These notes report only estimates from a machine-learned model of what the named methods would give, not calculations or measurements. Some random noise has been added.

Note that the ML-HSE06 binding energy (positive if they attract) (between neutral defects) for the In-W pair (In_{Ti}–Wᵢ) in rutile (titanium dioxide) is 3.6 eV.
The binding energy (neutral pair from neutral constituents, isolated defects minus complex) that ML-HSE06 assigns to the Co_Si-N_O complex in tetragonal ZrSiO₄ (#141) is 1.69 eV.
Result for Br on C's site next to interstitial Cu in 4H-SiC (P63mc), ML-HSE06 level, pair binding energy for neutral defects (positive = bound): about -0.1 eV.
For a system consisting of a Sc(i)-Nb(i) pair in hexagonal lanthanum sesquioxide, the ML-HSE06 E_bind (positive means attraction) for neutral defects is -0.3 eV.
In the ML-HSE06 description of the complex formed by a Mo-on-W substitution and the C interstitial in 2H-tungsten diselenide, the binding energy (positive if they attract) (between neutral defects) is 0.94 eV.
With the ML-HSE06 functional, the binding energy (positive if they attract) (between neutral defects) for Si(O)-Moᵢ in C-type Sc₂O₃ works out to about 4.07 eV.
In the ML-HSE06 description of a Mo–N defect pair (Mo_i–N_i) in anatase TiO2, the binding energy for neutral pair from neutral constituents (energy released on pairing) is 4.00 eV.
The entry for the Hf_i–F_i center in C (Fd-3m) records the ML-HSE06 Eb (positive means attraction) for neutral defects as about 4.9 eV.
Result for the complex formed by interstitial chromium and zinc at the indium position in bixbyite In2O3 (Ia-3), ML-HSE06 level, binding energy Eb (neutral pair from neutral constituents, energy released on pairing): 3.6 eV.
With the ML-HSE06 functional, the pairing energy (neutral defects, positive = bound) for a titanium–antimony defect pair (Ti_i–Sb_Si) in 4H-CSi works out to 0.7 eV.
Note that the ML-HSE06 pair binding energy (positive means attraction) for neutral pair from neutral constituents for Be on Al's site next to interstitial Cr in rhombohedral LaAlO3 (R-3c) is 5.4 eV.
We consider a complex of a substitutional C impurity at the Ti site and the Nb interstitial in tetragonal SrTiO3 (I4/mcm), for which the ML-HSE06 binding energy for neutral pair from neutral constituents (positive = bound) is 3.7 eV.
For the W monovacancy and one silicon atom in place of a host S atom on neighbouring sites in 1L WS2 (remark: all defects neutral), we find the ML-HSE06 pairwise binding energy to be 1.9 eV.
The entry for a tantalum–hafnium defect pair (Ta_i–Hf_Al) in theta-Al2O3 records the ML-HSE06 association energy (energy released on pairing) for neutral defects as 0.4 eV.
Based on ML-HSE06, the binding energy of the complex for neutral pair from neutral constituents (positive = bound) for a cobalt-for-boron substitution next to an interstitial chromium atom in h-BN (P6_3/mmc) is estimated at 2.0 eV.
